Values estimated by a neural network for materials that may not exist (not simulated directly).

## Li4BiCuO6 (space group C2)
ML-DFT-r2SCAN results
electron effective mass: 9.1 m_e

## SnTaNbO6 (space group P-31c)
ML-DFT-r2SCAN results
electron effective mass: 1.24 m_e

## SbRuI2 (space group C2/m)
ML-r²SCAN+rVV10 results
electron effective mass: 0.92 m_e

## LiNdCl2F2 (space group Cmcm)
ML-DFT-r2SCAN results
electron effective mass: 1.32 m_e

## Ba2SnTe3 (space group Pnma)
ML-r²SCAN+rVV10 results
electron effective mass: 0.42 m_e

## RbCdI3 (space group Cmc21)
ML-r²SCAN+rVV10 results
electron effective mass: 0.42 m_e

## NaAg3Cl4 (space group I-42m)
ML-r²SCAN+rVV10 results
electron effective mass: 0.36 m_e

## Na3Ce2BiS6 (space group C2/m)
ML-DFT-r2SCAN results
electron effective mass: 4.7 m_e